Rough figures, taken from calculations and perturbed at random

GaSb, zinc–zinc defect pair (Zn$_{Ga}$–Zn$_{Ga}$)
functional: approximate HSE06
E$_{bind}$ (Zn$_{Ga}^{1-}$ + Zn$_{Ga}^{1-}$ ⇌ (Zn$_{Ga}$–Zn$_{Ga}$)$^{2-}$, positive means attraction): -0.05 eV

cubic diamond (C), beryllium–boron defect pair (Be$_{C}$–B$_{C}$)
functional: approximate HSE06
E$_{bind}$ (Fermi energy at mid-gap, positive means attraction): -0.55 eV

rutile GeO$_2$, hydrogen–gallium defect pair (H$_{i}$–Ga$_{Ge}$)
functional: approximate HSE06
E$_{bind}$ (Ga$_{Ge}^{1-}$ + H$_{i}^{1+}$ ⇌ (Ga$_{Ge}$–H$_{i}$)$^{0}$, positive means attraction): 0.72 eV

Si$_2$N$_2$O [Cmc2$_1$], hydrogen–oxygen defect pair (H$_{i}$–O$_{N}$)
functional: approximate HSE06
remark: O_N–H_i(+2) is lower with its parts further apart
trap level E$_t$ − E$_v$ (2+/0): 2.36 eV

monoclinic HfO$_2$ [P2$_1$/c], copper–silicon defect pair (Cu$_{i}$–Si$_{Hf}$)
functional: approximate HSE06
trap level E$_t$ − E$_v$ (1+/0): 3.55 eV

Si, lithium–tin defect pair (Li$_{i}$–Sn$_{Si}$)
functional: approximate HSE06
E$_{bind}$ (Sn$_{Si}^{0}$ + Li$_{i}^{1+}$ ⇌ (Sn$_{Si}$–Li$_{i}$)$^{1+}$, positive means attraction): 0.01 eV

wurtzite AlN [P63mc], O on N's site next to Ti on Al's site
functional: approximate HSE06
E$_{bind}$ (Fermi energy at mid-gap, positive means attraction): -0.28 eV

4H-SiC [P6$_3$mc], phosphorus–magnesium defect pair (P$_{Si}$–Mg$_{Si}$)
functional: approximate HSE06
E$_{bind}$ (Mg$_{Si}^{0}$ + P$_{Si}^{1+}$ ⇌ (Mg$_{Si}$–P$_{Si}$)$^{1+}$, positive means attraction): 0.45 eV

CdTe [F-43m], He migration by the interstitial mechanism, zinc-blende, charge 0
functional: approximate r2SCAN
E$_m$ (3D): 0.45 eV

α-quartz SiO$_2$ [P3$_2$21], hydrogen–nitrogen defect pair (H$_{i}$–N$_{O}$)
functional: approximate HSE06
remark: N_O–H_i(-2) is lower with its parts further apart
trap depth E$_c$ − E$_t$ (0/2-): 0.46 eV

rock salt ZrN, interstitial carbon (C$_{i}$) diffusion
functional: approximate r2SCAN
E$_m$ (3D): 2.34 eV

monoclinic ZrO$_2$, hydrogen–scandium defect pair (H$_{i}$–Sc$_{Zr}$)
functional: approximate HSE06
trap level E$_t$ − E$_v$ (0/2-): 4.21 eV

HfZrO$_4$ [Pc], hydrogen–hydrogen defect pair (H$_{i}$–H$_{i}$), chemically ordered alloy
functional: approximate HSE06
E$_{bind}$ (H$_{i}^{1-}$ + H$_{i}^{1-}$ ⇌ (H$_{i}$–H$_{i}$)$^{2-}$, positive means attraction): 0.7 eV

cubic Y2O3 [Ia-3], N on O's site next to interstitial H
functional: approximate HSE06
E$_{bind}$ (N$_{O}^{1-}$ + H$_{i}^{1-}$ ⇌ (N$_{O}$–H$_{i}$)$^{2-}$, positive means attraction): -0.28 eV

GaN, interstitial cobalt (Co$_{i}$) diffusion, q=+2, unpaired electrons: 3
functional: approximate HSE06
migration energy in the (0 0 1) plane: 1.19 eV

ordered zinc blende SiGe, interstitial potassium (K$_{i}$) diffusion, q=+1
functional: approximate r2SCAN
E$_m$ (3D): 1.08 eV